As1 In3 P2 (Cc, no. 9), (011) surface plane | ML-r2SCAN | γ_surf: 0.7 J/m^2
Al₂O₃–SiO₂–Ta₂O₅ glass (28.5 mol% Al₂O₃, 54 mol% SiO₂, 17.5 mol% Ta₂O₅) | an ML model of a learned potential | mass per unit volume: 3.7 g/cm3
TbPt4Si (Cmmm) | ML-r2SCAN | room-temperature resistivity: 18 micro-ohm cm
Pt(111)/wurtzite-type ZnO(101̄0) | ML-r2SCAN+rVV10 (remark: this method failed a lab check) | W_sep: 1.7 J/m^2
Sn on ZnS(001) | ML-r2SCAN | interfacial energy σ: 0.6 J/m^2
Sc2Pd2Al (Immm) | ML-r2SCAN | ħω_p: 4.2 eV
Cd₃Ga₂Se₆ (cadmium gallium selenide) (R3, no. 146), (101̄7) surface plane | an ML model of the study of adsorption in HSE06 (starting from r2SCAN+rVV10's structures) | HSE06-calculated oxygen adsorption energy ΔE_O: 1.9 eV
amorphous Sb25Ge12Te63 | ML-r2SCAN+rVV10 (remark: a learned potential made the glass) | formation energy relative to the pure elements: 0.0 eV atom⁻¹
orthorhombic P(010) with a tetragonal Ta₃B₂(100) overlayer | ML-r2SCAN+rVV10 (remark: this method failed a lab check) | W_sep: 3.0 J/m^2
Fe2 S1 Se3 (Pm, no. 6), Mg(Fe) center | ML-HSE06 (remark: further charges may be stable) | (0/-) charge transition level above the VBM: 0.3 eV
amorphous SiO2/HfO2 with an oxide layer of 75% Tc and 25% Na | ML-r2SCAN (remark: a learned potential made the glass; this method failed a lab check; the HfO2 is largely crystalline) | ΔVth: -0.72 V
Zr₃Sr/a-ZrO₂ stack | ML-r2SCAN (remark: a learned potential made the glass) | unrelaxed work of separation: 3.2 J/m^2
YGe7 (P-43m), Ge and Y on each other's sites, charge: 0 | ML-r2SCAN | ΔE for site exchange of a nearby atom pair: 2.0 eV
LiScSn₂O₆ (lithium scandium tin oxide) (R3̄, no. 148) | ML-PBE0 (remark: without LO-TO splitting) | ω_max(Γ): 671 cm⁻¹
As4 Ge2 Mg1 Zn1 (I4̄, no. 82), Ge(Mg) center | ML-r2SCAN+rVV10 with HSE06 band edges (remark: further charges may be stable) | (+/0) charge transition level above the VBM: 1.0 eV
As1 Bi2 Ca6 P1 (P2₁/c, no. 14), Ir(Ca) center | an ML model of the study of a defect (r2SCAN, against HSE06's band edges) (remark: further charges may be stable) | formation energy of the defect with the Fermi level at mid-gap, under growth conditions that favour it: 2.9 eV
Ba2 S13 Te8 (Pm, no. 6) | ML-r2SCAN | G-modulus: 8 GPa
Ti(Sn) alloy at 650 K | ML-r2SCAN | segregation free energy at grain boundaries (ΔF_seg): -0.2 eV
Ni(001)/Ga₂O₃(112̄0) (corundum type) | ML-r2SCAN+rVV10 with HSE06 band edges | Schottky barrier to the conduction band: 0.9 eV
RbBi₂Br₇ (rubidium bismuth bromide) (P1̄, no. 2), (010) surface plane, from the bulk band edges | ML-HSE06 | ionization energy: 7.3 eV
Ge₁₇As₁₃Te₃₃Se₃₇ glass (at.%) | ML-HSE06 (remark: a learned potential made the glass) | estimated electronic band gap ignoring tail states: 1.7 eV
amorphous Sn66W26Ga8 oxide | ML-r2SCAN+rVV10 (remark: a learned potential made the glass) | density (d): 6.4 g/cm3
Al1 Ga1 Ge6 La2 Zr2 (P3m1, no. 156) | ML-r2SCAN | estimated VBM–CBM gap: 0.0 eV
Al4 Ga3 Pd19 Sc6 Si2 (R3̄m, no. 166) | ML-r2SCAN | G-modulus: 45 GPa
Bi1 I1 Ni1 O6 (P3̄1c, no. 163) | ML-GW (G0W0 from r2SCAN) | estimated VBM–CBM gap: 2.9 eV
InAl₃As₄ (indium aluminum arsenide) (P4̄3m, no. 215), Si(Al) center | an ML model of the study of a defect (r2SCAN, against HSE06's band edges, with one trapped carrier's self-interaction removed) (remark: further charges may be stable) | formation energy of the defect with the Fermi level at mid-gap, under growth conditions that favour it: 0.4 eV
NaBi2F12 (P-1), (101) surface | ML-r2SCAN+D4 | γ_surf: 0.1 J/m^2
Si₀.₅₈Hf₀.₁₅Y₀.₁₄Al₀.₁₃O₀.₆₈N₀.₇₉ glass | ML-r2SCAN (remark: a learned potential made the glass) | static relative permittivity: 12
Re(0001)/fluorite-type PbF₂(110) | ML-r2SCAN+rVV10 with HSE06 band edges | Schottky barrier to the conduction band: 2.3 eV
KNbN (potassium niobium nitride) (Cmc2₁, no. 36) | ML-r2SCAN | enthalpy of formation: -0.7 eV atom⁻¹
amorphous Si51Y43Ti6 oxide | ML-r2SCAN (remark: a learned potential made the glass) | energy of formation (E_form): -3.3 eV atom⁻¹
Na₂CaSc₄S₈ (sodium calcium scandium sulfide) (Ibam, no. 72) | ML-r2SCAN+rVV10 | average electron effective mass: 0.7 m_e